Si10H8O6Co (C2/c) by ML-r2SCAN+rVV10 -> B0 20.9 GPa
NbCrCo7AsPt5 (P-62m) by ML-DFT (r2SCAN) -> rigidity modulus 78 GPa
Sr2In2O5(100)/OsAl2(110) interface by ML-r2SCAN+rVV10 (remark: this method failed a lab check) -> work per unit area to separate the interface into two free surfaces 2.80 J m-2
amorphous Si55Al23Mg15B7 oxynitride with 46% N by ML-r2SCAN+rVV10 (remark: a learned potential made the glass) -> formation energy relative to the pure elements -2.07 eV atom⁻¹
VCo5 (Cmmm), (021) surface by ML-DFT (r2SCAN) -> E_vac − EF 4.34 eV
Li6CdSe4 (P6_3mc) by ML-DFT (r2SCAN) -> B0 33.8 GPa
Zn2As2S6 (R-3) by ML-r2SCAN and r2SCAN+rVV10 -> static dielectric constant 14.3
AgMn2GaSe4 (I-4) by ML-r2SCANh -> static dielectric constant 8.7
solid solution of iridium in gold at a temperature of 600 K by ML-DFT (r2SCAN) -> free energy of solute segregation to grain boundaries -0.06 eV
Ca3In2Si3O12 (Ia-3d), Al(Si) defect, at the allowed chemical potentials that minimize its formation energy by ML-r2SCAN with HSE06 band edges (remark: further charges may be stable) -> formation energy (EF = Eg/2) 0.24 eV
CaAsF5 (P2_1/c) by ML-DFT (r2SCAN) -> ΔHf -3.09 eV atom⁻¹
CrRhPt2 (P4/mmm), (102) slab by ML-RPBE -> O adsorption energy (RPBE) 0.01 eV